Predictions of a model fitted to DFT for possibly hypothetical materials (not calculations):

BeMoSiO₆ (P1) by ML-r²SCAN+U and PBEsol+U -> electronic part of the relative permittivity (ε_el) 3.2
C₁₆H₁₆BrNO (P2₁) by ML-r²SCAN -> ion-clamped dielectric constant (r²SCAN) 2.9